| formula | space group | theory | result |
|---|---|---|---|
| SrRuZnAs | P4/nmm, No. 129 | ML-r²SCAN | free-carrier plasma frequency 4.21 eV |
| LaZrPdCu | F-43m, No. 216 | ML-r²SCAN | free-carrier plasma frequency 3.96 eV |
| Ti5P3 | P63/mcm, No. 193 | an ML model of the bands' velocities (r2SCAN, with PBEsol's spin-orbit correction) | unscreened plasma frequency ωp from the r²SCAN functional 2.54 eV |
| SSi5 | I4/mcm, No. 140 | ML-r2SCAN, from the Fermi surface | direction-averaged plasma frequency 1.30 eV |
| Sr3Y | I-42d, No. 122 | ML-r²SCAN | free-carrier plasma frequency 1.46 eV |
| Nb5TaMo6 | Immm, No. 71 | ML-r²SCAN | free-carrier plasma frequency 7.64 eV |
| La6Cd9Cu2Sn3Ge12 | R3m, No. 160 | ML-r²SCAN | free-carrier plasma frequency 1.91 eV |
| CsHfS2 | P-3m1, No. 164 | ML-r2SCAN+rVV10, from the Fermi surface | direction-averaged plasma frequency 3.75 eV |
| Ba5Mn2BPt6Au | C2/m, No. 12 | ML-r²SCAN | free-carrier plasma frequency 1.94 eV |
| ScMg4Zn5 | P4/mmm, No. 123 | ML-r²SCAN | free-carrier plasma frequency 6.12 eV |
| Zr8Al4Ag3CO4 | Pmmm, No. 47 | ML-r²SCAN | free-carrier plasma frequency 2.61 eV |
| Sc8Fe3Ru4 | Pm-3m, No. 221 | ML-r²SCAN | free-carrier plasma frequency 2.89 eV |